Machine-learning estimates, not calculations

- β-Si3N4, migration of the rhenium interstitial, charge state +1: ML-estimated HSE06 migration barrier 1.01 eV
- ZnO, tin dopant on a zinc site paired with a niobium dopant on a zinc site: ML-predicted HSE06 pair binding energy for (Nb_{Zn}–Sn_{Zn})³⁺ from Nb_{Zn}⁺ + Sn_{Zn}²⁺ (energy cost of separating the pair) -0.68 eV
- HfZrO4 [Pc], silicon dopant on a hafnium site paired with a copper dopant on a hafnium site, chemically ordered alloy: ML-HSE06 (remark: shallow levels aren't counted) double donor level (2+/+) above Ev 0.44 eV
- cubic diamond (C), substitutional indium paired with substitutional cobalt: estimated HSE06 pair binding energy for (Co_{C}–In_{C})⁻ from Co_{C}⁰ + In_{C}⁻ (energy cost of separating the pair) 0.85 eV
- diamond cubic Si [Fd-3m], N on Si's site next to interstitial vanadium (V, which isn't a vacancy): ML-predicted HSE06 pair binding energy for (N_{Si}–vanadium_{i})⁺ from N_{Si}⁰ + vanadium_{i}⁺ (energy cost of separating the pair) 1.89 eV
- β-Ga2O3, magnesium dopant on a gallium site paired with a boron dopant on a gallium site: surrogate HSE06 pair binding energy for (B_{Ga}–Mg_{Ga})⁰ from B_{Ga}⁰ + Mg_{Ga}⁰ (energy cost of separating the pair) 0.54 eV
- 4H-SiC, nitrogen interstitial paired with an indium dopant on a silicon site: surrogate HSE06 (remark: shallow levels aren't counted) donor level (+/0) below Ec 2.59 eV
- BN [F-43m], F on N's site next to Sn on B's site: ML-predicted HSE06 pair binding energy for neutral defects (energy cost of separating the pair) 3.56 eV
- MgO [Fm-3m], Ti on Mg's site next to interstitial Cr: surrogate HSE06 (remark: shallow levels aren't counted) double donor level (2+/+) above Ev 4.17 eV
- monoclinic HfO2 [P21/c], scandium dopant on a hafnium site paired with a copper dopant on a hafnium site: ML-predicted HSE06 pair binding energy for neutral defects (energy cost of separating the pair) 0.79 eV
- rhombohedral LaAlO3, scandium dopant on an aluminum site paired with a boron dopant on a lanthanum site: ML-estimated HSE06 pair binding energy for (B_{La}–Sc_{Al})⁺ from B_{La}⁺ + Sc_{Al}⁰ (energy cost of separating the pair) 0.57 eV
- Al2O3 [C2/m], Nb migration by the vacancy mechanism, θ-phase, on Al's site, paired with a vacancy of Al, charge -2: ML-HSE06 migration barrier 2.7 eV
- monoclinic ZrO2, migration of the cobalt interstitial, charge state 0: ML-r2SCAN migration barrier 2.05 eV
- GaN, silicon dopant on a nitrogen site paired with a lanthanum dopant on a gallium site: estimated HSE06 pair binding energy for neutral defects (energy cost of separating the pair) 0.15 eV
- rutile TiO2, migration of the arsenic interstitial, charge state +3: ML-r2SCAN migration barrier 1.2 eV
- 2H-MoS2, magnesium dopant on a molybdenum site paired with a carbon dopant on a molybdenum site: ML-predicted HSE06 pair binding energy for (C_{Mo}–Mg_{Mo})⁻ from C_{Mo}⁰ + Mg_{Mo}⁻ (energy cost of separating the pair) 1.17 eV